This document contains no calculations or measurements, only machine-learned estimates of what each named method would give. Some random noise has been added.

Applied to S at a site normally held by Si as a nearest neighbour of interstitial Pt in Si (Fd-3m), ML-estimated HSE06 gives the neutral-pair binding energy (positive when the pair is more stable than its separate neutral parts) as about 1.8 eV.
What does ML-estimated HSE06 give for the binding energy (neutral pair relative to its separate neutral parts, positive if bound) of an interstitial Cu atom directly beside the In-on-Ge substitution in germanium? about 1.5 eV.
With ML-estimated HSE06, the binding energy (energy released when two neutral defects form a neutral pair) for interstitial H directly beside a substitutional Hf atom in Ge is 1.5 eV.
With ML-estimated HSE06, the defect-pair binding energy (all species neutral, positive for attraction) for the 1NN complex of F occupying one Si site with a substitutional Al atom in Si (Fd-3m) is 2.1 eV.
Within the ML-estimated HSE06 approximation, the interstitial trapping energy (energy before capture minus energy after, neutral charge states throughout) for a single Pt interstitial trapped by a vacancy decorated with one Be on adjacent substitutional sites in Si (Fd-3m) takes the value 4.89 eV.
Next is silicon containing interstitial S and O occupying one Si site as nearest neighbours, where ML-estimated HSE06 puts the pair binding strength (energy by which the neutral pair lies below its separate neutral constituents) at 3.01 eV.
For the neutral-state binding energy for germanium containing interstitial Pt and Be substituting for Ge as nearest neighbours, the ML-estimated HSE06 value is 1.22 eV.
With the ML-estimated HSE06 functional, the interstitial trapping energy for a vacant site bordered by three Se in substitutional positions in germanium after capturing the S_i defect (remark: all defects neutral) works out to 1.69 eV.
For a vacancy whose nearest neighbours include two N and two Se in Si, the total complex binding energy (summed formation energies of the neutral constituents minus that of the neutral cluster) at the ML-estimated HSE06 level of theory is 10.8 eV.
